a-Ti0.41Ta0.34Ge0.2Nb0.05Ox | ML-r2SCAN with HSE06's shift (remark: a learned potential made the glass; this method failed a lab check) | predicted optical band gap E_g from the Tauc plot: 4.32 eV
a-La-Hf-Ti-O-N (cation ratio La:Hf:Ti = 50:43:7, N/(N+O) = 0.1) | ML-r2SCAN with HSE06's shift (remark: a learned potential made the glass; this method failed a lab check) | predicted optical band gap E_g from the Tauc plot: 3.94 eV
a-Zn0.44Al0.23Ga0.2W0.13Ox | ML-r2SCAN with HSE06's shift (remark: a learned potential made the glass; this method failed a lab check) | predicted optical band gap E_g from the Tauc plot: 3.96 eV
a-Si0.69Al0.28Ge0.03Ox | ML-r2SCAN with HSE06's shift (remark: a learned potential made the glass; this method failed a lab check) | predicted optical band gap E_g from the Tauc plot: 6.16 eV